Estimates, from a fitted model

For each compound: ML-estimated enthalpy of formation [eV atom⁻¹]; ML-estimated Debye temperature [K]; ML-estimated Young's modulus [gigapascals]
Co2 H1 O5 P1 -1.81 429 93
Be1 Br1 Se4 -0.41 173 23.6
Sc3S4 (Pbam) -2.20 446 121
Mn1.95Co0.05N0.914 -0.38 497 218
NaTaH2CO5 -1.92 324 56
Si3 Sr1 -0.29 414 97
manganese diantimonide -0.13 246 81
SrCe0.96Y0.04O2.975 -3.53 405 146